Approximate values: calculated results with some random noise added.

Within approximate r2SCAN, the transition level above valence band (0/-2) for Ga on Mg's site next to N on O's site in MgO (Fm-3m) comes to about 5.65 eV.
This section concerns monoclinic La<sub>2</sub>SiO<sub>5</sub> (100) deposited on monoclinic GdTaO<sub>4</sub> (010) (remark: 4f levels left out), whose valence offset (film less substrate) in approximate r2SCAN+rVV10 with HSE06 band edges is about 0.64 eV.
In the approximate HSE06 description of F<sub>O</sub>–V<sub>O</sub> in wurtzite zinc(II) oxide, the binding energy (positive if they attract) (between neutral defects) is about 0.11 eV.
In the case of the junction between K<sub>x</sub>Ag<sub>1−x</sub>TaO<sub>3</sub> (x = 0.5) and SrZrO<sub>3</sub> on PrScO<sub>3</sub>(001), the hole barrier from the first layer into the second from approximate dielectric-dependent hybrid with spin–orbit coupling is 0.6 eV.
Turning to the 6H-SiC (0001)–Dy interface (remark: this method failed its lab check; 4f levels left out), the approximate r2SCAN with HSE06 band edges hole barrier amounts to 2.46 eV.
In the case of Cl<sub>O</sub>–S<sub>O</sub> in zincite (zinc(II) oxide), the binding energy (positive if they attract) (between neutral defects) from approximate HSE06 is -0.10 eV.
In the case of HfSSe/Mo<sub>x</sub>W<sub>1−x</sub>Se<sub>2</sub> (x = 0.25) bilayer, the electron barrier from the lower sheet into the upper from approximate r2SCAN+rVV10 with HSE06 band edges is -0.96 eV.
If approximate HSE06 is used for cadmium sitting on aluminum or gallium sites where the Al<sub>0.25</sub>Ga<sub>0.75</sub>N layer meets the underlying GaN(0001) (2.85×10¹⁴ per cm²), the resulting segregation energy (from the interior of GaN) is about -0.1 eV.
In approximate r2SCAN, the upper bound on the migration barrier (in all three dimensions) associated with magnesium interstitial migration in stannic oxide (#136, rutile, q = +2) is 2.23 eV.
The energy relative to the main interface site (in place of Ge, in the second atomic layer of Si0.5Ge0.5) obtained with approximate r2SCAN for Ga in place of Ge or Si at the interface of Si0.5Ge0.5 on Si(001) (1.69×10¹⁴ per cm²) (remark: the alloy is an ordered stand-in) is 0.1 eV.
For Zn<sub>Si</sub>–Na<sub>i</sub> in diamond cubic elemental silicon (#227), we find the approximate HSE06 binding energy (positive if they attract) (between neutral defects) to be 2.2 eV.
Based on approximate r2SCAN, the activation energy of diffusion for the titanium–vacancy pair moving on the niobium sublattice in niobium metal (#229, bcc) is estimated at about 3.16 eV.
Approximate r2SCAN+rVV10 with HSE06 band edges puts the hole barrier from the lower sheet into the upper for WS2 on MoSeS (remark: this method failed a lab check: barrier for holes) at -0.23 eV.
The short answer is that the approximate PBE0 binding energy (positive if they attract) (W_Hf(+1) + H_i(-1) → W_Hf–H_i(0)) for W<sub>Hf</sub>–H<sub>i</sub> in monoclinic hafnium dioxide is 1.73 eV.
For aluminum interstitial migration in zirconium oxide (#14, monoclinic, q = +3), approximate r2SCAN gives the migration barrier (within the (1 0 0) plane) as 1.55 eV.
The short answer is that the approximate r2SCAN shift of the band offsets (Al0.25Ga0.75N less GaN) for scandium sitting on aluminum or gallium sites where the Al<sub>0.25</sub>Ga<sub>0.75</sub>N layer meets the underlying GaN(0001) (2.85×10¹⁴ per cm²) is 0.00 eV.
Approximate r2SCAN puts the segregation energy (from the interior of GaAs) for zinc sitting on aluminum or gallium sites where the Al<sub>0.25</sub>Ga<sub>0.75</sub>As layer meets the underlying GaAs(001) (1.56×10¹⁴ per cm²) at 0.04 eV.
When H migration by the interstitial mechanism in GaSb (F-43m, zinc-blende, charge -1) is treated with approximate r2SCAN, the migration barrier (in all three dimensions) is 0.79 eV.
